Estimates, from a fitted model

fwiw the ML-estimated volume per atom of GaTa₃RbF₁₁ is 15.09 Å³/atom